Surrogate-model predictions

CaMg2N2 (10-11) covered by VB2 (10-11) by ML-r²SCAN+rVV10 (remark: this method failed a lab check: work of separation) → ideal work of separation 1.05 J/m²
P63/mcm Zr5Ge3(0001) on Cmc21 Cs2Se3(110) by ML-r²SCAN+rVV10 (remark: this method failed a lab check: work of separation) → ideal work of separation 2.18 J/m²